potassium chromium hafnium sulfide (KCrHfS4) (space group No. 160) was studied in ML-DFT (r2SCAN) (remark: without LO-TO splitting), where its top zone-centre optical mode equals 357 cm⁻¹.
lutetium gallium tantalum oxide (Lu7GaTa8O32) (space group No. 5) was studied in ML-r²SCAN0 (remark: without LO-TO splitting), where its top zone-centre optical mode equals 878 cm⁻¹.
Within ML-r²SCAN+rVV10, quadruple perovskite Cs4Bi2CdCl12 (remark: without LO-TO splitting) is found to have a top zone-centre optical mode of 293 cm⁻¹.
Cs3Ta(O2)4 (space group No. 121) was studied in ML-DFT (r2SCAN) (remark: without LO-TO splitting), where its top zone-centre optical mode equals 933 cm⁻¹.
YAl3(BO3)4 (space group R32) was studied in ML-DFT (r2SCAN) (remark: without LO-TO splitting), where its top zone-centre optical mode equals 1353 cm⁻¹.
Within ML-r²SCAN+rVV10, SrCa2PN (space group P4/mmm) (remark: without LO-TO splitting) is found to have a top zone-centre optical mode of 382 cm⁻¹.
Within ML-PBEsol+U, CsPu(AsO4)2 (space group No. 147) (remark: without LO-TO splitting) is found to have a top zone-centre optical mode of 939 cm⁻¹.
CaY2Hf2Te4Se6 (space group No. 9) was studied in ML-DFT (r2SCAN) (remark: without LO-TO splitting), where its top zone-centre optical mode equals 229 cm⁻¹.
copper gold vanadium oxide (CuAu2V3O12) (space group No. 15) was studied in ML-r²SCAN+U (remark: without LO-TO splitting), where its top zone-centre optical mode equals 970 cm⁻¹.
Dy16O23(O2) (space group P1) was studied in ML-DFT (r2SCAN) (remark: without LO-TO splitting), where its top zone-centre optical mode equals 670 cm⁻¹.
Within ML-r²SCAN+rVV10, GeMoS4 (space group No. 187) (remark: without LO-TO splitting) is found to have a top zone-centre optical mode of 447 cm⁻¹.
ordered Mg0.8Zn0.2S (space group No. 119) was studied in ML-DFT (r2SCAN) (remark: without LO-TO splitting), where its top zone-centre optical mode equals 380 cm⁻¹.
P8C (space group P42/mnm) was studied in ML-DFT (r2SCAN) (remark: without LO-TO splitting), where its top zone-centre optical mode equals 823 cm⁻¹.
Na4Be3(AsO4)3Cl (space group P-43n) was studied in ML-DFT (r2SCAN) (remark: without LO-TO splitting), where its top zone-centre optical mode equals 980 cm⁻¹.
barium calcium copper oxide (BaCaCuO3) (space group No. 12) was studied in ML-DFT (r2SCAN) (remark: without LO-TO splitting), where its top zone-centre optical mode equals 549 cm⁻¹.
scandium indium oxide (Sc2InO4) (space group No. 227) was studied in ML-r²SCAN+U (remark: without LO-TO splitting), where its top zone-centre optical mode equals 597 cm⁻¹.
Within ML-DFT (r2SCAN), NdMgB5O10 (space group No. 2) (remark: without LO-TO splitting) is found to have a top zone-centre optical mode of 1503 cm⁻¹.
Within ML-DFT (r2SCAN), CdGaSiN3 (space group No. 9) (remark: without LO-TO splitting) is found to have a top zone-centre optical mode of 879 cm⁻¹.
Li2CuFeO4 (space group P2/m) was studied in ML-r²SCAN+U (remark: without LO-TO splitting), where its top zone-centre optical mode equals 598 cm⁻¹.
MgPtSbO6 (space group No. 163) was studied in ML-DFT (r2SCAN) (remark: without LO-TO splitting), where its top zone-centre optical mode equals 676 cm⁻¹.
Within ML-r²SCAN+U+rVV10, cesium titanium chloride (Cs3Ti2Cl9) (space group No. 194) (remark: without LO-TO splitting) is found to have a top zone-centre optical mode of 360 cm⁻¹.
Within ML-r²SCAN+rVV10, CrTaSe4In (space group No. 11) (remark: without LO-TO splitting) is found to have a top zone-centre optical mode of 281 cm⁻¹.
Within ML-DFT (r2SCAN), Na6Pb3P4Se16 (space group No. 160) (remark: without LO-TO splitting) is found to have a top zone-centre optical mode of 438 cm⁻¹.
Within ML-PBEsol+U, silver uranium fluoride (AgUF5) (space group No. 15) (remark: without LO-TO splitting) is found to have a top zone-centre optical mode of 517 cm⁻¹.